# Surrogate-model predictions for materials that may not exist

Task: estimate the ML-r2SCAN+rVV10 shifted to the HSE06 gap result for RbFrH2Cl4 [I422].
Answer: estimated absorption edge offset above E_g 0.09 eV

Task: estimate the ML-r2SCAN+rVV10 shifted to the HSE06 gap result for TiY2Ag3Te6 [C2/m].
Answer: estimated absorption edge offset above E_g 0.27 eV

Task: estimate the ML-r2SCAN shifted to the HSE06 gap result for NaBi3O4F2 [C2/c].
Answer: estimated absorption edge offset above E_g 0.31 eV

Task: estimate the ML-r2SCAN+rVV10 shifted to the HSE06 gap result for C18H13I [P-1].
Answer: estimated absorption edge offset above E_g 0.06 eV

Q: What does ML-r2SCAN+rVV10 shifted to the HSE06 gap give for Rb4SiBr3 [Cmmm]?
A: The estimated absorption edge offset above E_g is 0.19 eV.

Q: What does ML-r2SCAN shifted to the HSE06 gap give for Na2Te4O9 [P-1]?
A: The estimated absorption edge offset above E_g is 0.11 eV.

Q: What does ML-r2SCAN+rVV10 shifted to the HSE06 gap give for Zr2HCl5 [Amm2]?
A: The estimated absorption edge offset above E_g is 0.11 eV.

Q: What does ML-r2SCAN shifted to the HSE06 gap give for Ra2SnTeRuS [P1]?
A: The estimated absorption edge offset above E_g is 0.27 eV.

Q: What does ML-r2SCAN shifted to the HSE06 gap + SOC give for BiK3F6 [P2_1/c]?
A: The estimated absorption edge offset above E_g is 0.06 eV.

Task: estimate the ML-r2SCAN+rVV10 shifted to the HSE06 gap result for Bi3Lu2Ac3S8Cl8 [P2_1/c].
Answer: estimated absorption edge offset above E_g 0.27 eV

Task: estimate the ML-r2SCAN shifted to the HSE06 gap result for ditantalum pentoxide (Ta2O5) [C2/c].
Answer: estimated absorption edge offset above E_g 0.25 eV

Task: estimate the ML-r2SCAN+U shifted to the HSE06 gap result for CoFr3O3 [P6_3/m].
Answer: estimated absorption edge offset above E_g 0.10 eV

Task: estimate the ML-r2SCAN+rVV10 shifted to the HSE06 gap result for Ga2KRbCl8 [R-3].
Answer: estimated absorption edge offset above E_g 0.08 eV

Q: What does ML-r2SCAN+U shifted to the HSE06 gap give for Bi2OSe2 [P4/nmm]?
A: The estimated absorption edge offset above E_g is 0.04 eV.

Task: estimate the ML-r2SCAN shifted to the HSE06 gap result for K4MgO3 [P-1].
Answer: estimated absorption edge offset above E_g 0.26 eV

Q: What does ML-r2SCAN+rVV10 shifted to the HSE06 gap give for AlZn2PN4 [Pmn2_1]?
A: The estimated absorption edge offset above E_g is 0.73 eV.

Task: estimate the ML-r2SCAN shifted to the HSE06 gap + SOC result for ZnAgRbSe2 [Cmme].
Answer: estimated absorption edge offset above E_g 0.47 eV

Q: What does ML-r2SCAN shifted to the HSE06 gap give for In3Al2N5 [R3m]?
A: The estimated absorption edge offset above E_g is 0.08 eV.

Task: estimate the ML-r2SCAN+rVV10 shifted to the HSE06 gap result for HgCa2Se3 [C2/c].
Answer: estimated absorption edge offset above E_g 0.18 eV

Task: estimate the ML-r2SCAN shifted to the HSE06 gap + SOC result for NaLa2Zr2SbO10 [P-1].
Answer: estimated absorption edge offset above E_g 0.35 eV

Task: estimate the ML-r2SCAN shifted to the HSE06 gap result for Sc6ZnNa2O11 [C2/c].
Answer: estimated absorption edge offset above E_g 0.36 eV

Q: What does ML-r2SCAN shifted to the HSE06 gap give for HgAg2GeSe2S2 [C2]?
A: The estimated absorption edge offset above E_g is 0.08 eV.

Task: estimate the ML-r2SCAN+rVV10 shifted to the HSE06 gap result for VMg3Hf6Cl36F5 [P-4m2].
Answer: estimated absorption edge offset above E_g 0.36 eV

Task: estimate the ML-r2SCAN+rVV10 shifted to the HSE06 gap result for UCsO3Cl [P2_1].
Answer: estimated absorption edge offset above E_g 0.11 eV